orthorhombic Bi3FeO6 (No. 36) by ML-r2SCAN => mean vibrational frequency 269 cm^-1